Calculated results with some random noise added

{"compound": "α-Al2O3", "system": "vacancy left by a missing Al atom immediately neighbouring the La_Al substitutional defect", "method": "approximate HSE06", "remark": "La_Al–v_Al(+2) can rearrange into a lower defect; the host may rearrange around La_Al–v_Al(+2); La_Al–v_Al can rearrange into a lower defect; the host may rearrange around v_Al(+1); v_Al can rearrange into a lower defect", "binding energy of the complex formed via La_Al(+1) + v_Al(+1) → La_Al–v_Al(+2) [eV]": 1.75}
{"compound": "β-Ga2O3", "space_group": "C2/m", "system": "F_O-Fe_Ga complex", "method": "approximate HSE06", "Fermi-level-dependent binding energy at the host's own trapped hole's level [eV]": -0.36}
{"compound": "wurtzite GaN", "system": "nearest-neighbor pair of a C_Ga substitution and a carbon atom occupying a gallium site", "method": "approximate HSE06", "binding energy for C_Ga(+1) + C_Ga(+1) + 4 e⁻ → C_Ga–C_Ga(-2) [eV]": 3.22}
{"compound": "monoclinic HfO2", "system": "complex of an In_Hf substitution and silicon substituting for hafnium", "method": "approximate HSE06", "binding energy (positive if they attract) (between neutral defects) [eV]": 0.75}
{"compound": "monoclinic ZrO2", "space_group": "P21/c", "system": "Ti on Zr's site next to a vacancy of Zr", "method": "approximate HSE06", "remark": "some electrons of Ti_Zr–v_Zr(-5) may be the host's own; Ti_Zr–v_Zr(-5) may not be converged; Ti_Zr–v_Zr can rearrange into a lower defect; v_Zr can rearrange into a lower defect", "binding energy for Ti_Zr(-1) + v_Zr(-4) → Ti_Zr–v_Zr(-5) [eV]": -0.75}
{"compound": "hexagonal GeO2", "system": "1NN complex of substitutional Si on the Ge site with Y substituting for Ge", "method": "approximate HSE06", "remark": "Si_Ge–Y_Ge can rearrange into a lower defect; the host may rearrange around Si_Ge–Y_Ge(+2); Y_Ge can rearrange into a lower defect; the host may rearrange around Y_Ge(+2); a lower state of Y_Ge(+2) may be missing", "fixed-charge binding energy for Si_Ge(0) + Y_Ge(+2) → Si_Ge–Y_Ge(+2) [eV]": -0.52}
{"compound": "4H-SiC", "system": "Ge substituting for Si paired with a vacancy on the Si site", "method": "approximate HSE06", "remark": "Ge_Si–v_Si can rearrange into a lower defect; v_Si can rearrange into a lower defect", "energy gain upon Ge_Si(0) + v_Si(-2) → Ge_Si–v_Si(-2) [eV]": -0.21}
{"compound": "hexagonal BN", "system": "Si substituting for B in the first coordination shell of the C_N substitutional defect", "method": "approximate HSE06", "binding energy when E_F lies at the valence band's top [eV]": 0.14}